Fe0.42Cu0.58Cr2S4 possesses an ML-estimated high-frequency dielectric constant of 11.5.